Estimates for ideal, clean interfaces

| compound | functional | remark | work of separation W_sep [J/m²] |
|---|---|---|---|
| VTc (111) deposited on Bi2Ru2O7 (111) | ML-r2SCAN+rVV10 | - | 3.79 |
| R-3m PdCoO2(01-12) on I4/mmm TiH2(101) | ML-r2SCAN+rVV10 | - | 2.66 |
| GaAs (110) deposited on LaOS (111) | ML-r2SCAN+rVV10 | - | 0.5 |
| Cccm SrGa2Te4(110) on Pnnm RuSb2(010) | ML-r2SCAN+rVV10 | - | 0.86 |
| Zr (0001) deposited on LuMg (100) | ML-r2SCAN+rVV10 | - | 2.73 |
| B6P (10-11) deposited on FeSi (110) | ML-r2SCAN+rVV10 | - | 3.68 |
| ErMg (110) deposited on Mg2Ge (111) | ML-r2SCAN+rVV10 | this method failed a lab check: work of separation | 1.46 |
| Cmcm YGe3(010) on Pm-3m TlBr(110) | ML-r2SCAN+rVV10 | this method failed a lab check: work of separation | 1.13 |
| tetragonal YSi2 (001) deposited on AlInP2 (100) [zincblende (110)] | ML-r2SCAN+rVV10 | this method failed a lab check: work of separation | 1.03 |
| Cu (111) deposited on SrMg2As2 (10-11) | ML-r2SCAN+rVV10 | this method failed a lab check: work of separation | 1.22 |
| Ti2O3 (0001) deposited on Ga (100) | ML-r2SCAN+rVV10 | - | 1.77 |
| Pr2O2Se (0001) deposited on hexagonal CdS (10-10) | ML-r2SCAN+rVV10 | - | 0.85 |
| MoP2 (111) deposited on Ac (110) | ML-r2SCAN+rVV10 | - | 2.33 |
| AuSn (10-11) deposited on SrHg (110) | ML-r2SCAN+rVV10 | - | 1.75 |
| Pd7Se4 (110) deposited on Ti3AlC2 (0001) | ML-r2SCAN+rVV10 | - | 4.31 |
| Immm Nb3B4(101) on Cmcm FeAl6(001) | ML-r2SCAN+rVV10 | - | 3.7 |
| Al (001) in contact with YOF (0001) (rhombohedral oxyfluoride type) | ML-r2SCAN+rVV10 | this method failed a lab check: a work of adhesion's change between two substrates | 0.28 |
| ZrS3 (001) deposited on BaAl2O4 (0001) | ML-r2SCAN+rVV10 | - | 0.39 |
| Co2MnGa (110) deposited on CoPt (100) | ML-r2SCAN+rVV10 | - | 4.36 |
| Mg (0001) deposited on RhSi (111) | ML-r2SCAN+rVV10 | - | 2.78 |
| ZrRh3 (111) deposited on ScPO4 (110) | ML-r2SCAN+rVV10 | this method failed a lab check: work of separation | 1.47 |
| Os (0001) in contact with Al2O3 (100) (β-gallia structure) | ML-r2SCAN+rVV10 | this method failed a lab check: a work of adhesion's change between two substrates | 0.72 |
| PaOBr3 (10-1) deposited on MgI2 (01-11) | ML-r2SCAN+rVV10 | - | 0.23 |
| Ni3S2 (10-11) deposited on LiCoO2 (10-14) | ML-r2SCAN+rVV10 | this method failed a lab check: work of separation | 1.25 |